Q: What does ML-r2SCAN+rVV10 with HSE06 band edges give for LaS(100) [Fm-3m]/Rb2PtC2(11-20) [P-3m1] (remark: this method failed a lab check)?
A: The φBn is 0.18 eV.

Q: What does ML-r2SCAN+rVV10 give for the (101) surface of AgHg2GaSe4 (I-42m)?
A: The surface energy is 0.37 J/m^2.

Task: estimate the ML-DFT-r2SCAN result for a neutral Ba vacancy defect in monoclinic AlGaBaO4 (C2, #5) (barium-rich environment).
Answer: formation energy E_f 10.62 eV

Q: What does ML-r2SCAN+rVV10 with HSE06 band edges give for antisite Se on the P sublattice in orthorhombic Al5P3Se3 (Pmm2, #25) (at the chemical potential limit most favorable to the defect) (remark: further charges may be stable)?
A: The defect formation energy with EF halfway between the VBM and CBM is 0.30 eV.

Task: estimate the ML-r2SCAN+U result for CaNi2O4 (Pbcm).
Answer: me* 1.38 m0

Task: estimate the ML-r2SCAN+rVV10 result for the InSe(0001) [R3m]/Ca2PI(10-14) [R-3m] interface (remark: this method failed a lab check).
Answer: separation work 0.29 J/m^2

Q: What does ML-r2SCAN+rVV10 give for CuAu(101) bonded to Re-terminated ReB2(0001) (rhenium diboride type) (remark: this method failed a lab check)?
A: The ideal work of separation (W_sep) is 3.64 J/m^2.

Q: What does ML-DFT-r2SCAN give for glassy Fe44Co31B25 (at.%) (remark: a learned potential made the glass; the modulus is about 15% above a fully relaxed glass's)?
A: The Young's modulus E is 191 GPa.

Q: What does ML-r2SCAN+rVV10 give for Au(001) bonded to ZnGa2O4(001) (spinel type) (remark: this method failed a lab check)?
A: The ideal work of separation (W_sep) is 0.99 J/m^2.

Task: estimate the ML-DFT-r2SCAN result for a neutral C vacancy defect in cubic Co2MnMo3C (Fd-3m, #227) (carbon-rich environment).
Answer: formation energy E_f 1.31 eV

Task: estimate the ML-DFT-r2SCAN result for Ta3Sb5Os4Se8 (Pmm2).
Answer: G 81 GPa

Q: What does ML-DFT-r2SCAN give for Hf2Co2Ga (P4/mbm)?
A: The G is 66 GPa.

Q: What does ML-DFT-r2SCAN give for Rb2SmReN4 (Pc)?
A: The electronic dielectric permittivity εel (r2SCAN meta-GGA) is 4.50.

Q: What does ML-DFT-r2SCAN give for the Os/BeTe(110) metal-semiconductor junction?
A: The energy per unit interface area is 2.32 J/m^2.

Q: What does ML-r2SCAN+rVV10 give for orthorhombic Al2Sr5Sb6 (Pbam, #55)?
A: The G is 26.6 GPa.

Q: What does ML-r2SCAN with HSE06's shift give for (HfO2)0.742(B2O3)0.145(La2O3)0.113 glass (remark: a learned potential made the glass; this method failed a lab check)?
A: The predicted Tauc-plot optical bandgap is 5.68 eV.

Q: What does ML-DFT-r2SCAN give for tetragonal Au4Cu20Ga3Mg (I-42d, #122)?
A: The E_form is -0.07 eV atom⁻¹.

Q: What does ML-PBEsol+SOC give for hexagonal Rh3Tc2Cu6Sr3 (P-62m, #189)?
A: The electrical resistivity at 300 K is 53 μΩ·cm.

Task: estimate the ML model of the study of adsorption in HSE06+D4 (starting from r2SCAN's structures) result for a (110) slab of cubic InCo3C (Pm-3m, #221).
Answer: HSE06-D4 adsorption energy of OH -0.55 eV

Task: estimate the ML-DFT-r2SCAN result for triclinic Hf2NbNi8 (P-1, #2).
Answer: unscreened plasma frequency 2.78 eV

Task: estimate the ML-r2SCAN+rVV10 result for a (010) slab of monoclinic CdRbBrCl (Pc, #7).
Answer: valence band maximum below the vacuum level 4.98 eV

Q: What does ML-DFT-r2SCAN give for a (110) slab of tetragonal Ga2Ti2AlAs5 (I4/mmm, #139)?
A: The electron work function is 4.60 eV.

Q: What does ML-DFT-r2SCAN give for the (001) surface of Mg10Cd2Co7O19 (P1)?
A: The surface energy is 0.87 J/m^2.

Q: What does ML-DFT-r2SCAN give for tetragonal Nb5MnSi2 (P-4m2, #115)?
A: The G is 102 GPa.

Q: What does ML-DFT-PBEsol give for the (010) surface of Y5Hf15Ir6Ru4 (Cm)?
A: The electron work function is 3.52 eV.

Task: estimate the ML model of a dielectric-dependent hybrid+SOC result for a BaTi0.75Ge0.25O3/BiGaO3 heterostructure on SrTiO3(001) (remark: this method failed a lab check).
Answer: conduction band lineup (BiGaO3 measured from BaTi0.75Ge0.25O3) 0.66 eV

Task: estimate the ML-HSEsol result for trigonal PaCsAs2 (P-3m1, #164).
Answer: E_form -0.94 eV atom⁻¹

Q: What does ML-DFT-r2SCAN give for monoclinic Li2Ba4O10 (P21/c, #14)?
A: The E_form is -1.93 eV atom⁻¹.

Q: What does ML-DFT-r2SCAN give for triclinic Ca2SiSnBi4O12 (P1, #1)?
A: The E_form is -2.07 eV atom⁻¹.

Q: What does ML-r2SCAN+rVV10 give for a (100) slab of monoclinic AlMnBa2N3 (P21, #4)?
A: The valence band maximum below the vacuum level is 1.57 eV.

Q: What does ML-r2SCAN+rVV10 with HSE06 band edges give for Fm-3m MgS(100) on P42/mnm MgTa2O6(100)?
A: The valence band lineup (MgS measured from MgTa2O6) is 2.13 eV.

Q: What does ML-HSEsol give for hexagonal V3Ba5O13 (P-6, #174)?
A: The predicted band-gap energy is 3.72 eV.